SeMoO5 in P4/n | ML-r2SCAN meta-GGA | predicted electronic band gap 2.80 eV
V9O26 in P2/c | ML-r2SCAN meta-GGA | rigidity modulus 22.3 GPa
SbPTeSe2 in R3m | ML-r²SCAN+rVV10 | electron effective mass 0.169 m0
Li2Si7As6 in C2/m, temperature: 300 | ML-r²SCAN+rVV10 | κ_L (avg., isotopically pure, 300 K, r2SCAN-BTE) 3.3 W/mK
AlGaMgSSe3 in P1 | ML-r²SCAN and r²SCAN+rVV10 | ε(0) 7.9
junction between Ba0.5Pb0.5TiO3 and SrZrO3, pseudomorphic on LaScO3(001) | an ML model of a dielectric-dependent hybrid + SOC (remark: this method failed a lab check) | conduction-band edge of the second layer above that of the first layer 2.02 eV
BaP2O6 in P21/c | ML-r2SCAN meta-GGA (remark: without LO-TO splitting) | highest Γ-point phonon frequency 1280 cm-1
HfBa3O5 in I4/mcm | ML-r2SCAN meta-GGA | κ_L (avg., isotopically pure, 300 K, r2SCAN-BTE) 1.30 W/mK
amorphous WO3-SnO2 (28 mol% SnO2, balance WO3) | ML-r2SCAN meta-GGA (remark: a learned potential made the glass) | DC dielectric constant 10.7
PtZn3Ba2O7 in C2 | ML-r2SCAN meta-GGA (remark: without LO-TO splitting) | highest Γ-point phonon frequency 652 cm-1
amorphous HfO2-Ga2O3-SiO2 (26.6 mol% Ga2O3 and 3.8 mol% SiO2, balance HfO2) | ML-r2SCAN meta-GGA (remark: a learned potential made the glass) | DC dielectric constant 15.2
BaHf4(PO4)6 in R-3 | ML-r2SCAN meta-GGA | electron effective mass 7.5 m0
BaSi4O9 in P321, Tb replacing Ba | ML-HSE06 hybrid DFT (remark: further charges may be stable; 4f levels left out) | (+/0) CTL above the VBM 4.87 eV
RuHf7Zn16O32 in C2/m | ML-r2SCAN meta-GGA | ion-clamped dielectric constant (r²SCAN) 4.29
amorphous Si77Ta19Ti4 oxide | an ML model of a learned potential | mass per unit volume 3.13 g/cc
Au3YS3 in P63/mmc, Y self-interstitial, in the growth that favours it most | ML-r²SCAN+rVV10 with HSE06 band edges (remark: further charges may be stable) | midgap formation energy 3.22 eV